Machine-learning estimates, not calculations

- I4/mmm Pt₂Si(101)/P3̄m1 TiSe₂(0001) junction: ML-predicted r2SCAN+rVV10 interfacial work of separation 0.84 J/m2
- Im3̄m Li(111)/P6₃/mmc Dy(0001) junction: ML-predicted r2SCAN+rVV10 interfacial work of separation 1.39 J/m2
- F4̄3m BN(100)/P2₁/c NdS₂(100) junction: ML-predicted r2SCAN+rVV10 interfacial work of separation 1.14 J/m2
- P4̄m2 InGaAs₂(100) [zincblende (110)]/Fd3̄m ZnAl₂O₄(110) junction: ML-predicted r2SCAN+rVV10 interfacial work of separation 1.15 J/m2
- Pd(111) on Ta3N5(011) (pseudobrookite structure): ML-predicted r2SCAN+rVV10 (remark: this method failed its lab check) interfacial work of separation 1.83 J/m2
- Pnnm Pd₂B(101)/P6₃/mcm Hf₅Al₃N(101̄0) junction: ML-predicted r2SCAN+rVV10 interfacial work of separation 3.88 J/m2
- Pm3̄m KMgF₃(100)/Fm3̄m Li₂O(111) junction: ML-predicted r2SCAN+rVV10 interfacial work of separation 0.87 J/m2
- C2/m Hf₂Te(100)/P6̄m2 ZrTe(112̄0) junction: ML-predicted r2SCAN+rVV10 interfacial work of separation 1.43 J/m2
- P6/mmm LaGa₂(101̄1)/Pnma LaAsTe(001) junction: ML-predicted r2SCAN+rVV10 (remark: this method failed a lab check: work of separation) interfacial work of separation 1.18 J/m2
- P63/mmc Pt2Si3(10-10) on Pm-3m LaCd(100): ML-predicted r2SCAN+rVV10 interfacial work of separation 3.07 J/m2
- P-3m1 SiTe2(10-10) on Fm-3m LaMg3(110): ML-predicted r2SCAN+rVV10 interfacial work of separation 1.75 J/m2
- Fm3̄m Li₂O(111)/P3̄m1 MgI₂(0001) junction: ML-predicted r2SCAN+rVV10 interfacial work of separation 0.2 J/m2